According to ML-r2SCAN meta-GGA, CdZn2S3 (space group Cc) (remark: without LO-TO splitting) has a highest Γ-point phonon frequency of 324 cm-1.
According to ML-r2SCAN meta-GGA, MnPdGe (space group P-62m) (remark: without LO-TO splitting) has a highest Γ-point phonon frequency of 247 cm-1.
At the ML-r2SCAN meta-GGA level, MnSrOS (space group Cmc2<sub>1</sub>) (remark: without LO-TO splitting) shows a highest Γ-point phonon frequency of 559 cm-1.
According to ML-r2SCAN meta-GGA, TaAlCaO<sub>5</sub> (space group C2/c) (remark: without LO-TO splitting) has a highest Γ-point phonon frequency of 938 cm-1.
According to ML-r2SCAN+U, monoclinic BaFe₄O₇Y (space group P2₁/c, No. 14) (remark: without LO-TO splitting) has a highest Γ-point phonon frequency of 677 cm-1.
At the ML-r2SCAN+rVV10 level, GaZnCuAgS<sub>4</sub> (space group I-4) (remark: without LO-TO splitting) shows a highest Γ-point phonon frequency of 351 cm-1.
According to ML-r2SCAN meta-GGA, AlPtYO<sub>5</sub> (space group P1) (remark: without LO-TO splitting) has a highest Γ-point phonon frequency of 744 cm-1.
According to ML-r2SCAN meta-GGA, Zr<sub>2</sub>Gd<sub>2</sub>O<sub>7</sub> (space group P2<sub>1</sub>/c) (remark: without LO-TO splitting) has a highest Γ-point phonon frequency of 808 cm-1.